Surrogate-model predictions for real and hypothetical materials.

ZnTe/ZnS0.375Se0.625 on GaAs0.25P0.75(001) by ML-HSE06 + spin-orbit coupling (remark: this method failed a lab check) -> ΔEc (second layer relative to the first layer) -0.22 eV
Zn0.25Cd0.75Se/InAs0.875P0.125 on InP(001) by ML-HSE06 + spin-orbit coupling (remark: this method failed a lab check) -> ΔEc (second layer relative to the first layer) -0.22 eV
In0.5625Ga0.4375As0.3125Sb0.6875/GaSb heterojunction, coherently strained to (001)-oriented InAs by ML-HSE06 + spin-orbit coupling (remark: this method failed a lab check) -> ΔEc (second layer relative to the first layer) 0.45 eV
In0.125Ga0.875As0.625Sb0.375/In0.3125Al0.6875As on In0.6875Al0.3125P(001) by ML-HSE06 + spin-orbit coupling (remark: this method failed a lab check) -> ΔEc (second layer relative to the first layer) 0.40 eV
Al0.25Ga0.75As0.5P0.5/Al0.9375Ga0.0625As0.8125Sb0.1875 heterojunction, coherently strained to (001)-oriented Ge by ML-HSE06 + spin-orbit coupling (remark: this method failed a lab check) -> ΔEc (second layer relative to the first layer) -0.09 eV
Ga0.1875In0.8125As/Ga0.25Al0.75Sb heterojunction, coherently strained to (001)-oriented AlAs0.375Sb0.625 by ML-HSE06 + spin-orbit coupling (remark: this method failed a lab check) -> ΔEc (second layer relative to the first layer) 1.18 eV
Al0.0625In0.9375P/GaSb0.375As0.625 heterojunction, coherently strained to (001)-oriented GaAs by ML-HSE06 + spin-orbit coupling (remark: this method failed a lab check) -> ΔEc (second layer relative to the first layer) 0.17 eV
Ge0.28125Si0.71875/Ge0.34375Si0.65625 heterojunction, coherently strained to (001)-oriented Si0.4375Ge0.5625 by ML-HSE06 + spin-orbit coupling (remark: this method failed a lab check) -> ΔEc (second layer relative to the first layer) 0.06 eV
Al0.625Ga0.375As0.8125Sb0.1875/Sn0.125Si0.875 heterojunction, coherently strained to (110)-oriented Ge by ML-HSE06 + spin-orbit coupling (remark: this method failed a lab check) -> ΔEc (second layer relative to the first layer) -0.40 eV
In0.125Al0.5625Ga0.3125N/Ga0.125Al0.875N heterojunction, coherently strained to (0001)-oriented In0.125Ga0.875N by ML-HSE06 + spin-orbit coupling (remark: this method failed a lab check) -> ΔEc (second layer relative to the first layer) 0.79 eV
AlP0.125As0.875/MgSe0.1875S0.8125 heterojunction, coherently strained to (001)-oriented In0.6875Ga0.3125P by ML-HSE06 + spin-orbit coupling (remark: this method failed a lab check) -> ΔEc (second layer relative to the first layer) 0.28 eV
Ga0.5625In0.4375As/ZnTe0.625S0.375 heterojunction, coherently strained to (001)-oriented GaP by ML-HSE06 + spin-orbit coupling (remark: this method failed a lab check) -> ΔEc (second layer relative to the first layer) 0.48 eV
ZnSe/In0.4375Al0.5625As0.375P0.625 heterojunction, coherently strained to (110)-oriented In0.25Ga0.75As by ML-HSE06 + spin-orbit coupling (remark: this method failed a lab check) -> ΔEc (second layer relative to the first layer) 0.33 eV
In0.25Ga0.75As0.0625Sb0.9375/Cd0.4375Zn0.5625Te heterojunction, coherently strained to (001)-oriented AlAs by ML-HSE06 + spin-orbit coupling (remark: this method failed a lab check) -> ΔEc (second layer relative to the first layer) 0.23 eV
Al0.8125In0.1875As/GaAs heterojunction, coherently strained to (110)-oriented GaAs by ML-HSE06 + spin-orbit coupling (remark: this method failed a lab check) -> ΔEc (second layer relative to the first layer) -0.09 eV
Ga0.875In0.125As/GaSb0.1875As0.8125 heterojunction, coherently strained to (001)-oriented GaAs by ML-HSE06 + spin-orbit coupling (remark: this method failed a lab check) -> ΔEc (second layer relative to the first layer) 0.14 eV
AlAs0.1875P0.1875Sb0.625/In0.25Al0.75As0.8125Sb0.1875 heterojunction, coherently strained to (001)-oriented GaAs0.375Sb0.625 by ML-HSE06 + spin-orbit coupling (remark: this method failed a lab check) -> ΔEc (second layer relative to the first layer) -0.02 eV
Ge0.875Si0.125/Ge0.40625Si0.59375 heterojunction, coherently strained to (001)-oriented GaAs by ML-HSE06 + spin-orbit coupling (remark: this method failed a lab check) -> ΔEc (second layer relative to the first layer) -0.39 eV
GaP0.5As0.5/AlP0.5As0.5 heterojunction, coherently strained to (001)-oriented In0.125Al0.875As by ML-HSE06 + spin-orbit coupling (remark: this method failed a lab check) -> ΔEc (second layer relative to the first layer) -0.32 eV
In0.625Ga0.375As0.75Sb0.25/In0.375Al0.3125Ga0.3125As heterojunction, coherently strained to (110)-oriented Cd0.25Mg0.75Se by ML-HSE06 + spin-orbit coupling (remark: this method failed a lab check) -> ΔEc (second layer relative to the first layer) 0.17 eV
Ge/Sn0.0625Si0.9375 heterojunction, coherently strained to (001)-oriented Si0.5625Ge0.4375 by ML-HSE06 + spin-orbit coupling (remark: this method failed a lab check) -> ΔEc (second layer relative to the first layer) -0.52 eV
In0.5625Al0.4375As0.0625P0.9375/In0.125Ga0.875As0.6875Sb0.3125 on In0.125Ga0.875P(001) by ML-HSE06 + spin-orbit coupling (remark: this method failed a lab check) -> ΔEc (second layer relative to the first layer) -0.02 eV
In0.3125Ga0.6875As0.1875Sb0.8125/In0.1875Al0.8125As0.5625Sb0.4375 heterojunction, coherently strained to (001)-oriented GaSb by ML-HSE06 + spin-orbit coupling (remark: this method failed a lab check) -> ΔEc (second layer relative to the first layer) 0.53 eV
Si0.875Ge0.0625Sn0.0625/In0.25Ga0.75As0.0625P0.9375 heterojunction, coherently strained to (110)-oriented Ge by ML-HSE06 + spin-orbit coupling (remark: this method failed a lab check) -> ΔEc (second layer relative to the first layer) 0.50 eV
Al0.125In0.875As/Al0.25In0.75P heterojunction, coherently strained to (001)-oriented In0.125Ga0.875Sb by ML-HSE06 + spin-orbit coupling (remark: this method failed a lab check) -> ΔEc (second layer relative to the first layer) 0.56 eV
GaP0.75As0.25/GaP heterojunction, coherently strained to (001)-oriented GaAs by ML-HSE06 + spin-orbit coupling (remark: this method failed a lab check) -> ΔEc (second layer relative to the first layer) -0.12 eV
Ga0.8125Al0.1875As/Zn0.5625Cd0.4375Se0.625Te0.375 heterojunction, coherently strained to (001)-oriented In0.5Ga0.5As by ML-HSE06 + spin-orbit coupling (remark: this method failed a lab check) -> ΔEc (second layer relative to the first layer) 0.04 eV
Ga0.5625Al0.4375Sb/ZnSe heterojunction, coherently strained to (001)-oriented GaAs by ML-HSE06 + spin-orbit coupling (remark: this method failed a lab check) -> ΔEc (second layer relative to the first layer) -0.02 eV
AlP0.0625As0.9375/Ga0.0625Al0.9375As heterojunction, coherently strained to (110)-oriented Ge by ML-HSE06 + spin-orbit coupling (remark: this method failed a lab check) -> ΔEc (second layer relative to the first layer) 0.05 eV
GaP0.3125As0.6875/Si0.8125Ge0.125Sn0.0625 heterojunction, coherently strained to (110)-oriented GaAs by ML-HSE06 + spin-orbit coupling (remark: this method failed a lab check) -> ΔEc (second layer relative to the first layer) -0.38 eV
In0.5Al0.0625Ga0.4375As/In0.9375Al0.0625P on GaSb(001) by ML-HSE06 + spin-orbit coupling (remark: this method failed a lab check) -> ΔEc (second layer relative to the first layer) 0.39 eV
Mg0.375Zn0.625O/GaN on GaN(0001) by ML-HSE06 + spin-orbit coupling (remark: this method failed a lab check) -> ΔEc (second layer relative to the first layer) -0.18 eV